ML estimates for real and hypothetical materials

orthorhombic TaYPr<sub>2</sub>O<sub>7</sub> (Cmcm, No. 63)
functional: ML-r²SCAN shifted to the HSE06 gap
reciprocal dispersive power: 38.6